RaAg2(SiO3)2 [P-3] was studied in ML-r2SCAN+rVV10, where its m_h (∥ ab) equals 3.3 mₑ.
Al2GaSb3 [I-4m2] was studied in ML-r2SCAN+rVV10, where its m_h (∥ ab) equals 0.35 mₑ.
Within ML-DFT (r2SCAN), CaTlMoF6 [P312] is found to have a m_h (∥ ab) of 7.8 mₑ.
Within ML-DFT (r2SCAN), LaSeF [P-6m2] is found to have a m_h (∥ ab) of 1.12 mₑ.
Rb4TlSbCl12 [I4_1/amd] was studied in ML-r2SCAN+rVV10, where its m_h (∥ ab) equals 2.48 mₑ.
Within ML-DFT (r2SCAN), LiLa5S8 [I-4] is found to have a m_h (∥ ab) of 1.04 mₑ.
Tl2CdBe2F8 [R-3m] was studied in ML-r2SCAN+rVV10, where its m_h (∥ ab) equals 3.3 mₑ.
LiNaF2 [R-3m] was studied in ML-DFT (r2SCAN), where its m_h (∥ ab) equals 5.8 mₑ.